However they are worded, all statements below give machine-learned estimates of the named method's results, not calculations or measurements. Some random noise has been added.

Question: For the (Cl$_{\mathrm{O}}$–As$_{\mathrm{In}}$) defect complex in bixbyite indium(III) oxide, what is the complex binding energy (> 0 is attractive) for neutral pair from neutral constituents in ML-estimated HSE06 hybrid DFT? Answer: 0.39 eV.
The ML-estimated HSE06 hybrid DFT result for the Eb (positive means attraction) for neutral defects of Hf on Ce's site next to Se on O's site in ceria (CeO2) (Fm-3m) is 0.31 eV.
ML-estimated HSE06 hybrid DFT | La replacing Al neighboring an interstitial Ag atom in AlN | association energy for neutral pair from neutral constituents (positive if bound) | 0.5 eV
The table lists the ML-estimated HSE06 hybrid DFT complex binding energy (neutral defects, energy released on pairing) for a chromium–zinc defect pair (Cr_La–Zn_i) in hexagonal lanthanum oxide (P-3m1) as 2.1 eV.
